Machine-learning estimates for known or invented materials:

When Sn<sub>Ga</sub> in GaP in #186 is calculated with ML-r²SCAN with HSE06 band edges (remark: further charges may be stable), the (0/+1) level relative to the valence band maximum is 2.05 eV.
When V<sub>Sb</sub> in Ba<sub>4</sub>Sb<sub>2</sub>Te in #62 is calculated with ML-r²SCAN+rVV10 with HSE06 band edges (remark: further charges may be stable), the (0/+1) level relative to the valence band maximum is 1.30 eV.
When P<sub>i</sub> in O<sub>21</sub>P<sub>2</sub>Sb<sub>4</sub>SnTi<sub>2</sub> in #216 is calculated with ML-r²SCAN with HSE06 band edges (remark: further charges may be stable), the (0/+1) level relative to the valence band maximum is 3.56 eV.
We ran ML-r²SCAN with HSE06 band edges on Mg<sub>Al</sub> in Al<sub>2</sub>O<sub>3</sub> in #167 (remark: further charges may be stable) and found that its (0/+1) level relative to the valence band maximum is 0.66 eV.
When interstitial Cd in Cd3CaSe4 in I-42m is calculated with ML-r²SCAN with HSE06 band edges (remark: further charges may be stable), the (0/+1) level relative to the valence band maximum is 2.02 eV.
When O vacancy in Sr2Y2O5 in C2/m is calculated with ML-r²SCAN with HSE06 band edges (remark: further charges may be stable), the (0/+1) level relative to the valence band maximum is 4.06 eV.
When Ag<sub>P</sub> in BaP<sub>8</sub> in #2 is calculated with ML-r²SCAN with HSE06 band edges (remark: further charges may be stable), the (0/+1) level relative to the valence band maximum is 0.26 eV.
We ran ML-DD-RSH-CAM on V<sub>O</sub> in B<sub>4</sub>Lu<sub>2</sub>O<sub>10</sub>Sr in #14 (remark: further charges may be stable) and found that its (0/+1) level relative to the valence band maximum is 5.46 eV.
When Sc<sub>K</sub> in Ag<sub>2</sub>KP<sub>2</sub>Rb<sub>3</sub> in #9 is calculated with ML-r²SCAN+rVV10 with HSE06 band edges (remark: further charges may be stable), the (0/+1) level relative to the valence band maximum is 1.47 eV.
When In on Cd's site in Ag2CdSnS4 in Pc is calculated with ML-r²SCAN+rVV10 with HSE06 band edges (remark: further charges may be stable), the (0/+1) level relative to the valence band maximum is 1.56 eV.
When P<sub>Si</sub> in As<sub>3</sub>SbSi<sub>2</sub>Zn<sub>2</sub> in #5 is calculated with ML-DD-RSH-CAM (remark: further charges may be stable), the (0/+1) level relative to the valence band maximum is 1.06 eV.
When Cs<sub>Ba</sub> in BaF<sub>2</sub> in #62 is calculated with ML-r²SCAN with HSE06 band edges (remark: further charges may be stable), the (0/+1) level relative to the valence band maximum is 1.20 eV.